Machine-learning estimates

Calculations on tetragonal niobium arsenide (103)/cubic aluminum arsenide (110) with ML-r²SCAN+rVV10 with HSE06 band edges (remark: this method failed a lab check) yield a Schottky barrier to the conduction band of 0.87 eV. Calculations on a Cl-on-O substitution in V2Bi4O11 (P-1, #2) with ML-DFT-HSE06 (remark: further charges may be stable) yield a charge-state transition level (0/+) referenced to the VBM of 2.29 eV. With ML-DFT-r2SCAN, we obtain for TiHfCrO7 (P2/c, #13) a formation energy from the elements of -2.79 eV/atom. Calculations on the (11-20) face of HgMgS2 (R3m, #160) (from the bulk band edges) with ML-DFT-HSE06 yield an ionisation energy of 6.35 eV. With ML-DFT-r2SCAN, we obtain for Cs3Nb(O2)4 (I-42m) an electron effective mass of 2.60 m_0. With ML-DFT-r2SCAN, we obtain for Ga3V8Hf4B9 (Pm, #6) an ω_p of 2.52 eV. With ML-r²SCAN and r²SCAN+rVV10, we obtain for CuKTe2 (P4_2/ncm, #138) an ε_∞ of 10.5. Calculations on single-layer tin monoxide contacted by iridium(111) with ML-r²SCAN+rVV10 yield an unrelaxed W_sep of 2.23 J m⁻². Calculations on the (10-3) surface of Cu2HfO4 (P21/c) with ML-DFT-r2SCAN yield a γ_surf of 1.24 J m⁻². Calculations on the interchange of one Rh atom and one Ti atom in L12 Rh3Ti (charge: 0) with ML-DFT-r2SCAN yield a site-exchange energy for two neighboring atoms of 1.86 eV. Calculations on the (001) face of MnSb2Se4 (C2/m, #12) with ML-r²SCAN+rVV10 yield an ionisation energy of 5.05 eV. With ML-r²SCAN+rVV10, we obtain for Hg3SeTe2 (Cc, #9) (remark: without LO-TO splitting) a highest Γ-point phonon frequency of 170 1/cm. Calculations on amorphous Si72P28 oxynitride with 66% N with ML-r²SCAN+rVV10 (remark: a learned potential made the glass) yield a density ρ of 2.92 g/cc. With ML-r²SCAN+rVV10 with HSE06 band edges, we obtain for cubic indium antimonide (110)/orthorhombic strontium zinc oxide (101) a VBO (InSb − SrZnO2) of 1.96 eV. Calculations on the junction between InGaP (75% In) and SiGe (31.25% Ge), pseudomorphic on Al0.25Ga0.75As(001) with ML-HSE06 + SOC (remark: this method failed a lab check) yield a VBO (In0.75Ga0.25P − Si0.6875Ge0.3125) of -0.41 eV. Calculations on the (310) face of SnTh2 (I4/mcm, #140) with ML-DFT-r2SCAN yield a work function Φ of 3.40 eV. With ML-HSE06 with spin-orbit coupling where it matters, averaged at 300 K, we obtain for CdMgTe2 (Pca21) a ⟨m_h*⟩ (HSE06) of 0.83 m_0. Calculations on CsInC2O6 (R-3, #148) with ML-DFT-r2SCAN yield a formation energy from the elements of -1.74 eV/atom. Calculations on the (110) face of C2H5SrN3O5S (P-1, #2) (from the bulk band edges) with ML-r²SCAN+rVV10 yield an ionisation energy of 6.93 eV. Calculations on TiUAs2 (I4_1/amd, #141) with ML-DFT-r2SCAN yield a shear modulus of 54 GPa. Calculations on the junction between In0.625Al0.375As0.6875Sb0.3125 and In0.25Al0.75As0.25Sb0.75, pseudomorphic on In0.75Ga0.25P(001) with ML-HSE06 + SOC (remark: this method failed a lab check) yield a CBO (In0.25Al0.75As0.25Sb0.75 − In0.625Al0.375As0.6875Sb0.3125) of 0.25 eV. Calculations on the junction between AlPSb (12.5% Sb) and AlAsP (18.75% P), pseudomorphic on GaAs(001) with ML-HSE06 + SOC (remark: this method failed a lab check) yield a CBO (AlAs0.8125P0.1875 − AlP0.875Sb0.125) of 0.28 eV. Calculations on the (101) face of Cu3NiTi8 (P4/mmm, #123) with ML-DFT-r2SCAN yield a γ_surf of 2.24 J m⁻². Calculations on cubic aluminum(100)/orthorhombic silver copper sulfide (010) with ML-r²SCAN+rVV10 (remark: this method failed a lab check) yield a W_sep of 1.40 J m⁻².